Estimated by a model fitted to DFT

Within ML-r2SCAN+rVV10, Pd16S7 (110) (I-43m) grown on GaSb (110) (F-43m) (remark: this method failed a lab check: work of separation) is found to have an ideal work of separation (W_sep) of 2 J m-2.